These calculated values have been blurred a little, so none is exact.

Method: approximate r2SCAN with HSE06 band edges; property: Schottky barrier height for electrons; structure: a Ru2Si contact to Si(110), with Er segregated at the interface (remark: this method failed its lab check; 4f levels left out); value: 0.45 eV.
With the approximate r2SCAN (Ansatz, on a learned potential's structure, mesh ang: 45) functional, the ΔE_seg per defect for the Ru (10-12) grain boundary (structure 2) with interstitial C at site 3 and substitutional C at the loose site works out to 0.48 eV.
We consider crystalline IrNb on a-Al2O3, interfacial oxygen 7 nm⁻² (remark: a learned potential made the glass), for which the approximate r²SCAN unrelaxed W_sep is about 2.84 J/m^2.
If approximate r2SCAN+rVV10 with HSE06 band edges is used for Cu2ZnSnS4(001) deposited on CdO(100), the resulting valence band discontinuity ΔEv (positive if higher in the film) is 1.0 eV.
For the Ga0.625Al0.375Sb/Ga0.0625Al0.9375Sb interface, pseudomorphic on GaSb(001), the conduction band discontinuity ΔEc (positive if higher in the second layer) expected from approximate HSE06 + SOC is 0.0 eV.
System: a Σ11(113) grain boundary in Rh with substitutional Si at the loose site; functional: approximate LDA (VASP, on a learned potential's structure, mesh ang: 32); ΔE_seg per defect: -0.28 eV.
Density functional theory with approximate HSE06 + SOC puts the conduction band discontinuity ΔEc (positive if higher in the second layer) for the ZnTe0.8125Se0.1875/Zn0.5Hg0.5Se interface, pseudomorphic on CdSe(001) at -1.25 eV.
The solute segregation energy ΔE_seg referenced to a bulk-like site in Si for Si0.5Ge0.5 on (111) Si with Se substitution for either Ge or Si at the interface (0.65×10¹⁴ per cm²) (remark: the alloy is an ordered stand-in), according to approximate r²SCAN, is about 0.02 eV.
Turning to a RhPb2 contact to AlGaSb2(001) (remark: this method failed its lab check), the approximate r2SCAN with HSE06 band edges Schottky barrier height for holes amounts to about 0.23 eV.
We report the approximate r2SCAN+rVV10 with HSE06 band edges valence band discontinuity ΔEv (positive if higher in the bottom layer) for LaOCl on Sb2Te3 (remark: this method failed a lab check: barrier for holes) as 2.65 eV.
Based on approximate r²SCAN, the dopant energy at the interface relative to that in bulk In0.5Al0.5P for substitutional Ge on the Al, Ga or In site at the In0.5Al0.5P/In0.5Ga0.5P(001) heterointerface (1.55×10¹⁴ per cm²) is estimated at -0.03 eV.
Turning to germanium incorporated on the gallium sublattice next to phosphorus incorporated on the nitrogen sublattice (Ge_Ga–P_N) in GaN, the approximate HSE06 binding energy (energy cost of separating the pair) for neutral defects amounts to 0.52 eV.
Approximate r²SCAN predicts the peak energy of the highest guest-atom jump for vacancy-mediated chromium diffusion on the iridium sublattice in Ir to be 1.40 eV.
System: phosphorus incorporated on the silicon sublattice next to a silicon-site vacancy (P_Si–V_Si) in low quartz (SiO2) (remark: P_Si–v_Si(-1) has rearranged away from the named sites; the host may rearrange around P_Si–v_Si(-1); the host may rearrange around v_Si(-2)); functional: approximate r²SCAN; binding energy (energy cost of separating the pair) for (P_Si-V_Si) (q = -1) formed from P_Si (q = +1) + V_Si (q = -2): 3.34 eV.
Next is silicon incorporated on the hafnium sublattice next to a native oxygen interstitial (Si_Hf–O_i) in HfZrO4 (Pc, No. 7, an ordered alloy), where approximate HSE06 puts the metastable transition level ε(0/-1) measured down from the CBM at 2.92 eV.
